Machine-learning estimates for materials that may not exist:

## Cs2PuBr4F2 (C2/m)
ML-r²SCAN+rVV10 results
electron effective mass: 30 electron masses

## Sr3Ce2ZrP6 (C2/m)
ML-r²SCAN+rVV10, without spin-orbit coupling, over all directions results
electron effective mass: 6 electron masses

## Zn4Sb2SiS11 (Cmc21)
ML-r²SCAN+rVV10 results
electron effective mass: 0.7 electron masses

## dibarium silicate (R-3)
ML-r²SCAN+rVV10 results
electron effective mass: 0.6 electron masses